Surrogate-model predictions

According to ML-predicted r2SCAN+rVV10, tetragonal MnGa(001) on a rhombohedral RbLuSe₂(0001) substrate (remark: this method failed a lab check: work of separation) has a work of interfacial separation of 0.32 J m-2.

At the ML-predicted r2SCAN+rVV10 level, I41/amd Mo2N(001) on Fm-3m ScS(100) shows a work of interfacial separation of 1.53 J m-2.

According to ML-predicted r2SCAN+rVV10, cubic HoHg(111) on a trigonal Ti₃O(0001) substrate has a work of interfacial separation of 3.16 J m-2.

According to ML-predicted r2SCAN+rVV10, cubic Ag(100) on an orthorhombic Co₂Si(101) substrate has a work of interfacial separation of 2.67 J m-2.

At the ML-predicted r2SCAN+rVV10 level, orthorhombic Sc₂Te₃(001) on a cubic GaAs(110) substrate shows a work of interfacial separation of 1.03 J m-2.

At the ML-predicted r2SCAN+rVV10 level, tetragonal Ta₂Ni(211) on an orthorhombic SrSn(010) substrate shows a work of interfacial separation of 1.72 J m-2.

According to ML-predicted r2SCAN+rVV10, P4/mmm CoPt(100) on Pnma LaGaO3(001) (remark: this method failed a lab check: work of separation) has a work of interfacial separation of 2.04 J m-2.

At the ML-predicted r2SCAN+rVV10 level, orthorhombic CuTe(001) on an orthorhombic Y₄C₅(100) substrate shows a work of interfacial separation of 1.13 J m-2.

At the ML-predicted r2SCAN+rVV10 level, cubic Al(111) on a rhombohedral RbLuO₂(0001) substrate (remark: this method failed a lab check: work of separation) shows a work of interfacial separation of 0.38 J m-2.

According to ML-predicted r2SCAN+rVV10, tetragonal Ta₂Ni(211) on a cubic Ir₂P(100) substrate has a work of interfacial separation of 6.82 J m-2.

At the ML-predicted r2SCAN+rVV10 level, orthorhombic Pd₃S(110) on a tetragonal ZnSiAs₂(110) substrate (remark: this method failed a lab check: work of separation) shows a work of interfacial separation of 1.92 J m-2.

At the ML-predicted r2SCAN+rVV10 level, cubic VIr₃(110) on a cubic Nb₃Sn(110) substrate shows a work of interfacial separation of 5.93 J m-2.